Predictions of a model fitted to DFT for real and hypothetical materials (not first-principles results).

When monoclinic In3NiPd2Pt6 (P21/m) is calculated with ML-r²SCAN, the formation enthalpy is -0.41 eV per atom. When NbBiO2 (Pmn21) is calculated with ML-r²SCAN, the formation enthalpy is -1.98 eV per atom. We ran ML-r²SCAN on monoclinic Fe2Ho3Te2 (P2/m) and found that its formation enthalpy is -0.76 eV per atom. When tetragonal KYbYV4O13 (I-4m2) is calculated with ML-r²SCAN, the formation enthalpy is -2.94 eV per atom. When Ba2GeS4 (Pbam) is calculated with ML-HSE06, the formation enthalpy is -1.48 eV per atom. When cubic BiInAs6Te8 (Fm-3m) is calculated with ML-r²SCAN, the formation enthalpy is 0.04 eV per atom. We ran ML-r2SCAN+rVV10 on BaCaCl4F16 (P422) and found that its formation enthalpy is -1.69 eV per atom. When orthorhombic OsInGa2 (Pmn21) is calculated with ML-r2SCAN+rVV10, the formation enthalpy is -0.15 eV per atom. We ran ML-r²SCAN on monoclinic Y6Cr10Si2As3S13 (Cm) and found that its formation enthalpy is -1.31 eV per atom. We ran ML-r²SCAN on monoclinic K2Li2PbO4 (C2/m) and found that its formation enthalpy is -1.61 eV per atom. When orthorhombic Ba13Po2As7Ru8 (Pnnn) is calculated with ML-r²SCAN, the formation enthalpy is -0.85 eV per atom. We ran ML-r²SCAN on orthorhombic La2ZnIn (Pmm2) and found that its formation enthalpy is -0.45 eV per atom.